README: all listed values are machine-learned estimates of what the stated method would give and should not be cited as calculations or measurements. Some random noise has been added.

The ML-estimated HSE06 functional places the binding energy (neutral pair relative to its separate neutral parts, positive if bound) for the Ag_Mo substitutional defect as a nearest neighbour of substitutional Si on the Se site in monolayer MoSe2 at about 1.0 eV.
ML-estimated HSE06 predicts the neutral binding energy (referenced to the two isolated neutral defects, positive if pairing is favoured) for the Mo-on-Ge substitution as a nearest neighbour of the O monovacancy in quartz-type GeO2 to be 1.9 eV.
In the case of a defect pair in hafnon, HfSiO4 with interstitial O next to a single Na atom replacing Hf, the association energy (energy released on pairing, with all species neutral) from ML-estimated HSE06 is 1.9 eV.
The ML-estimated HSE06 defect-pair binding energy for Al at a site normally held by Cd and the Ru interstitial side by side in CdTe (F-43m) (remark: all defects neutral) is 0.6 eV.
ML-estimated HSE06 pair binding energy for one Ag atom in an interstitial position and Pd at a site normally held by Ga in adjacent positions in the zinc-blende GaSb lattice (remark: all defects neutral): 1.3 eV.
The ML-estimated HSE06 functional places the pair binding energy (energy of the isolated neutral defects minus that of the neutral pair) for a pair of adjacent defects in InGaZnO4 (P2/m) comprising a single Pt atom replacing In and an extra Mn atom between lattice sites at about 1.48 eV.
Turning to one Al atom in an interstitial position directly beside an extra Cl atom between lattice sites in rhombohedral LaAlO3, the ML-estimated HSE06 defect binding energy (pair and separate parts all uncharged, positive means bound) amounts to about 4.4 eV.
Within the ML-estimated HSE06 approximation, the pair binding strength (energy by which the neutral pair lies below its separate neutral constituents) for an extra Co atom between lattice sites and F substituting for As side by side in AlAs takes the value about 1.5 eV.
ML-estimated HSE06 binding energy (neutral pair relative to its separate neutral parts, positive if bound) for the Co_Sn substitutional defect and S substituting for O in adjacent positions in the litharge-type SnO lattice: about 0.7 eV.
